These calculated values have been blurred a little, so none is exact

We ran approximate HSE06 on the As-P pair (As(N)–P(N)) in wurtzite gallium nitride and found that its (0/+) CTL above the VBM is 1.04 eV.
When the Na-vacancy pair (Na(Mg)–V(Mg)) in rock-salt magnesium oxide is calculated with approximate HSE06, the binding energy of the complex ((Na(Mg)–V(Mg)) (q = 0) formed from Na(Mg) (q = -1) + V(Mg) (q = +1), energy released on pairing) is 1.1 eV.
When the B-Sc pair (B(C)–Sc(Si)) in 4H-silicon carbide is calculated with approximate HSE06 (remark: B_C–Sc_Si(+3) can rearrange into a lower defect; B_C–Sc_Si(+3) has rearranged away from the named sites; B_C–Sc_Si can rearrange into a lower defect), the (0/3+) CTL above the VBM is 0.77 eV.
When the B-Cu pair (B(Ga)–Cu(Ga)) in zinc-blende gallium arsenide is calculated with approximate HSE06, the binding energy of the complex (p-type limit, EF = Ev, energy released on pairing) is 0.3 eV.